Surrogate-model predictions

Cu(100)/Ga(100) junction
functional: ML-estimated r2SCAN+rVV10
work of separation per unit area: 2.4 J m⁻²

Sc5Ge3(0001)/Be(0001) junction
functional: ML-estimated r2SCAN+rVV10
work of separation per unit area: 2.2 J m⁻²

Nb2AlC(0001)/Sr(10-10) junction
functional: ML-estimated r2SCAN+rVV10
work of separation per unit area: 2 J m⁻²

Hf(0001)/KBr(110)
functional: ML-estimated r2SCAN+rVV10
remark: this method failed a lab check: a work of adhesion's change between two substrates
interface separation energy: 0.7 J m⁻²

Ba2ZnN2(110)/Ho2O2Se(0001) junction
functional: ML-estimated r2SCAN+rVV10
work of separation per unit area: 0.8 J m⁻²

MnPt(001)/NaYS2(0001) junction
functional: ML-estimated r2SCAN+rVV10
remark: this method failed a lab check: work of separation
work of separation per unit area: 0.7 J m⁻²

LaBi(100)/ScAlN2(010) [wurtzite (10-10)] junction
functional: ML-estimated r2SCAN+rVV10
remark: this method failed a lab check: work of separation
work of separation per unit area: 1.1 J m⁻²

RuAl(100)/MgTa2O6(100) junction
functional: ML-estimated r2SCAN+rVV10
remark: this method failed a lab check: work of separation
work of separation per unit area: 1.7 J m⁻²

AgAlTe2(101)/InGaSb2(100) [zincblende (110)] junction
functional: ML-estimated r2SCAN+rVV10
work of separation per unit area: 0.5 J m⁻²

V(110)/ScS(100) junction
functional: ML-estimated r2SCAN+rVV10
work of separation per unit area: 2.4 J m⁻²

Sn(100) on ZrC(110) (rock salt structure)
functional: ML-estimated r2SCAN+rVV10
remark: this method has passed no lab check, and failed one on pairs that react
interface separation energy: 2.7 J m⁻²

P21/m Ir4Si5(10-1) on P-3m1 Ta2C(10-10)
functional: ML-estimated r2SCAN+rVV10
work of separation per unit area: 4.7 J m⁻²

Hf3AlN(001)/V(110) junction
functional: ML-estimated r2SCAN+rVV10
work of separation per unit area: 4 J m⁻²

RuAs2(010)/rhombohedral Ga2O3(01-12) junction
functional: ML-estimated r2SCAN+rVV10
work of separation per unit area: 1 J m⁻²

TiB(101)/WB(001) junction
functional: ML-estimated r2SCAN+rVV10
work of separation per unit area: 4.6 J m⁻²

Co2Si(001)/TiSb2(112) junction
functional: ML-estimated r2SCAN+rVV10
work of separation per unit area: 2.3 J m⁻²

Ga4GeO8(001)/CaCl2(010) junction
functional: ML-estimated r2SCAN+rVV10
work of separation per unit area: 0.7 J m⁻²

VRh3(100)/ZnGeAs2(100) junction
functional: ML-estimated r2SCAN+rVV10
remark: this method failed a lab check: work of separation
work of separation per unit area: 3.1 J m⁻²

CaTi2O4(010)/LuVO4(110) junction
functional: ML-estimated r2SCAN+rVV10
remark: this method failed a lab check: work of separation
work of separation per unit area: 1.7 J m⁻²

KTaO3(110)/RbNdSe2(10-11) junction
functional: ML-estimated r2SCAN+rVV10
work of separation per unit area: 0.6 J m⁻²

Pm-3m Ti3InN(100) on Fm-3m ZrC(100)
functional: ML-estimated r2SCAN+rVV10
work of separation per unit area: 2.7 J m⁻²

Fm-3m Pt(110) on Pm-3m NbIr3(110)
functional: ML-estimated r2SCAN+rVV10
work of separation per unit area: 6.7 J m⁻²

ScPd3(100)/AlP(110) junction
functional: ML-estimated r2SCAN+rVV10
remark: this method failed a lab check: work of separation
work of separation per unit area: 2.2 J m⁻²

Pm-3m VTc(100) on Fd-3m LaMg2(111)
functional: ML-estimated r2SCAN+rVV10
work of separation per unit area: 3.3 J m⁻²